Estimates from a network trained on simulations for materials that may not exist (not simulated directly):

tetragonal Al$_{3}$Pd$_{12}$Sb (P4/mmm)
functional: ML-HSE06 hybrid DFT
estimated bandgap: 0.00 eV

amorphous indium-germanium-selenium (11 at.% In, 26 at.% Ge and 63 at.% Se)
functional: ML-r2SCAN meta-GGA
remark: a learned potential made the glass
static relative permittivity ε$_{r}$: 11.7

Bi$_{12}$GeO$_{20}$(110) deposited on K$_{3}$As(0001), lattice match 2
functional: ML-r2SCAN+rVV10
remark: this method failed a lab check
W$_{sep}$: 0.97 J m-2

CuZn(110) deposited on LiGaO$_{2}$(010)
functional: ML-r2SCAN+rVV10 with HSE06 band edges
E$_{c}$ − E$_{F}$ at the interface: 1.66 eV